Al5Ag6In (Immm) was studied in ML-r2SCAN meta-GGA, where its universal anisotropic index equals 3.8.
Zn4IrC3 (P-1, no. 2) was studied in ML-r2SCAN meta-GGA, where its spectral width of the hyperbolic regime equals 0.234 eV.
Within ML-r2SCAN+U, AsWF6 (R-3, no. 148) is found to have a phonon free energy F_ph(50 K) of 46.9 meV per atom.
Co3MnSb (Pm-3m, no. 221) was studied in ML-r2SCAN meta-GGA, where its magnetic moment per atom equals 1.545 μ_B/atom.
Within ML-r2SCAN meta-GGA, lutetium oxyselenide (P-3m1, no. 164) is found to have an E_coh per atom of 6.72 eV/atom.
A H_{i} center in In2GeSe (I-42d, no. 122) (in the growth environment that most promotes this defect) was studied in ML-r2SCAN+rVV10 with HSE06 band edges (remark: further charges may be stable), where its formation energy (charge +1, Fermi level at VBM) equals 0.80 eV.
RhPdIn2 (P4/mmm) was studied in ML-r2SCAN meta-GGA, where its ρ equals 10.9 g/cm^3.
Within ML-r2SCAN meta-GGA, La3In3Ge4RhAu3 (P-62m) is found to have a ratio of bulk to shear moduli (K/G) of 2.67.
Ag7YLaSbTe8 (F-43m, no. 216) (for T = 300 K) was studied in ML-r2SCAN meta-GGA, where its isochoric heat capacity per unit volume equals 1.32 MJ/(m³ K).
Within ML-r2SCAN+rVV10, In3SbO6 (P21/m, no. 11) is found to have a predicted energy gap including spin-orbit interaction of 2.01 eV.
Fm-3m LiI(100) on P21/m Bi2In4S9(100) was studied in ML-r2SCAN+rVV10 with HSE06 band edges, where its conduction band offset of LiI with respect to Bi2In4S9 equals 3.28 eV.
Within ML-r2SCAN+U shifted to the HSE06 gap, Cs2MnI2Cl4 (I4/mmm) is found to have a lowest photon energy with direct absorption coefficient α_dir ≥ 1 μm⁻¹ of 1.18 eV.
Within ML-r2SCAN meta-GGA, Rb2NaYF6 (C2/c) is found to have a C44 of 18.9 GPa.
Within ML-r2SCAN+rVV10 with HSE06 band edges, Fm-3m Pb(110) on F-43m BAs(110) (remark: this method failed a lab check) is found to have a φ_Bp of 0.26 eV.
Within ML-r2SCAN meta-GGA, MoNb2O8 (C2/m, no. 12) is found to have a predicted direct-gap volume deformation potential a_V of -0.06 eV.
a film of orthorhombic Ca3SiO(100) on SnSe(100) [Pnma] was studied in ML-r2SCAN+rVV10, where its interfacial dipole shift equals -1.56 eV.